Machine-learning estimates for possibly hypothetical materials (not calculations).

ML-r2SCAN predicts that AgBiNiF6 [C2/c] has a logarithmic volume derivative of the magnetic moment of 0.03.

ML-r2SCAN+U predicts that trigonal AsAuMnO₆ [P3̄1c] has a logarithmic volume derivative of the magnetic moment of 0.35.